aluminum nitride (10-10)–TaCr2 interface by ML-r2SCAN with HSE06 band edges (remark: this method failed a lab check) -> electron barrier 2.52 eV
stack of two WAg2Se4 monolayers by ML-r2SCAN+rVV10 (remark: this method failed a lab check) -> work of separation 0.280 J/m²
single-layer zirconium diselenide in contact with bismuth(01-12) by ML-r2SCAN+rVV10 with HSE06 band edges (remark: this method failed a lab check) -> electron barrier 0.24 eV
amorphous B2O3–Al2O3 (57 mol% B2O3, 43 mol% Al2O3) by ML-r2SCAN+rVV10 (remark: a learned potential made the glass) -> density 2.39 g/cm³
GaAs0.5625P0.4375/Zn0.25Mg0.75S heterojunction on a (001) GaP substrate by ML-HSE06 + spin-orbit coupling (remark: this method failed a lab check) -> electron barrier from the first layer into the second 0.01 eV
glassy 80HfO2·11.1Ta2O5·8.9SiO2 by ML-r2SCAN with HSE06's shift (remark: a learned potential made the glass; this method failed a lab check) -> predicted Tauc gap 5.05 eV
barium trisulfide (100) contacted by YPt2(110) by ML-r2SCAN+rVV10 with HSE06 band edges (remark: this method failed a lab check) -> electron barrier 1.12 eV
Li2Mn(O2)3 (I41/amd) by ML-r2SCAN+U -> hole mass 4.4 m_e
Al-doped W at 600 K by ML-DFT (r2SCAN) -> free energy of segregation to grain boundaries -0.56 eV
Rb10Bi3NO15 (C2/m) by ML-DFT (r2SCAN) -> electron effective mass 1.07 m_e
TaNb3Fe4 (P4/mmm), (001) surface by ML-DFT (r2SCAN) -> work function 3.99 eV
Nb3Fe–alumina interface, with 2 interfacial O atoms per nm² by ML-DFT (r2SCAN) (remark: a learned potential made the glass; this method failed a lab check) -> effective work function 3.96 eV
aluminum nitride (000-1)–MgCu2 interface by ML-DFT (r2SCAN) -> interface energy 1.73 J/m²
La3V3H3O11 (P21) by ML-r2SCAN+U -> electron effective mass 12.3 m_e
silicon(001)–dinickel germanide interface, with interfacial Ge by ML-DFT (r2SCAN) -> interface energy 0.51 J/m²
LaIr12B6 (R-3m) by ML-DFT (r2SCAN) -> formation energy -0.36 eV/atom